Surrogate-model predictions

NiBr2(0001) covered by SrV2O6(001) was studied in surrogate r2SCAN+rVV10, where its separation work equals 0.2 J m-2.

Within surrogate r2SCAN+rVV10, P-6m2 NbN(10-10) on Im-3m Nb(110) is found to have a separation work of 4.1 J m-2.

KHgF3(110) covered by hexagonal Co(0001) was studied in surrogate r2SCAN+rVV10 (remark: this method failed a lab check: work of separation), where its separation work equals 1.7 J m-2.

Within surrogate r2SCAN+rVV10, PdSb2(100) covered by ZrAl3(001) is found to have a separation work of 1.8 J m-2.